| compound | space group | system | functional | heat of solution from its element [eV] |
|---|---|---|---|---|
| rhodium | - | dilute W impurity | ML-DFT-r2SCAN | -1.1 |
| chromium | No. 229 | dilute Cu impurity | ML-DFT-r2SCAN | 0.9 |
| phosphorus | No. 225 | dilute Ga impurity | ML-DFT-r2SCAN | 0.0 |
| molybdenum | - | dilute Hf impurity | ML-DFT-r2SCAN | -0.5 |